These calculated values have been blurred a little, so none is exact.

For the CaMg2As2 (0001)/CdP2 (100) interface, the interfacial work of separation at the approximate r²SCAN+rVV10 level of theory is 1.0 J/m2.
We report the approximate HSE06 hybrid DFT E_bind (La(Hf)^{•} + La(Zr)^{•} ⇌ (La(Hf)-La(Zr))^{••}, energy released on pairing) for La on Hf's site next to La on Zr's site in HfZrO4 (Pc, an ordered alloy) (remark: the host may rearrange around La_Hf–La_Zr(+2); the host may rearrange around La_Hf(+1); the host may rearrange around La_Zr(+1)) as 0.53 eV.
With the approximate r²SCAN+rVV10 functional, the interfacial work of separation for R-3m MoB2(10-14) on Pnma CaZrO3(001) (remark: this method failed a lab check: work of separation) works out to about 2.0 J/m2.
For the valence band offset ΔEv (positive if lower in Hg0.1875Cd0.0625Mg0.75Se) for the MgTe0.4375S0.5625/Hg0.1875Cd0.0625Mg0.75Se interface, (001) orientation, at the in-plane lattice constant of InP, the approximate HSE06 + SOC value is about 0.56 eV.
Q: What is the approximate HSE06 hybrid DFT barrier to migration along the (0 0 1) plane for N migration by the interstitial mechanism in WS2 (P63/mmc, bulk 2H, charge 0, unpaired electrons: 1)? A: 2.8 eV.
Applied to a Σ7 twist (111) grain boundary in Cu with its roomy atom taken out, in a 2-fold cell, approximate r2SCAN meta-GGA gives the grain boundary segregation energy per defect as -0.61 eV.
Note that the approximate r2SCAN meta-GGA vacancy formation energy (Evf) for diffusion of the Sn(Ag)-V(Ag) complex in fcc silver (#225) is 0.84 eV.
The approximate HSE06 hybrid DFT number for the E_bind (neutral defects, energy released on pairing) of a nearest-neighbor F(O)–Mg(Al) pair in theta-alumina (#12) is about 7.3 eV.
Checked the approximate r²SCAN+rVV10 with HSE06 band edges conduction band offset ΔEc (positive if lower in BiITe) for a vertical GeI2/BiITe heterostructure of monolayers and got 0.62 eV.
